Surrogate-model predictions

crystal & theory & remark & ideal work of separation (W$_{sep}$) [J/m²] \\
\hline
P63/mmc Os(10-10) on Immm Nb3B4(001) & estimated r2SCAN+rVV10 & - & 5.41 \\
hexagonal Hf(0001)/cubic Cu(111) stack & estimated r2SCAN+rVV10 & - & 4.01 \\
tetragonal FePd(001)/tetragonal YSi$_2$(103) stack & estimated r2SCAN+rVV10 & - & 4.09 \\
tetragonal In(001)/hexagonal CoSn(20-21) stack & estimated r2SCAN+rVV10 & - & 1.81 \\
cubic TaC(100)/tetragonal Ta$_2$Si(101) stack & estimated r2SCAN+rVV10 & - & 3.36 \\
Fm-3m Au(111) on Pm-3m Fe4N(110) & estimated r2SCAN+rVV10 & - & 3.18 \\
TaN(11-20) [P-6m2]/monoclinic ScNbO$_4$(110) stack & estimated r2SCAN+rVV10 & this method failed a lab check: work of separation & 2.71 \\
orthorhombic PtSi(011)/cubic BAs(111)A stack & estimated r2SCAN+rVV10 & this method failed a lab check: work of separation & 2.29 \\